ML-r2SCAN with HSE06 band edges gives the PdSn/Si(111) metal-semiconductor junction, with interfacial Y (remark: this method failed a lab check) an electron injection barrier of 0.48 eV. ML-r²SCAN gives Li2In2Se3S [C2] a high-frequency relative permittivity of 5.18.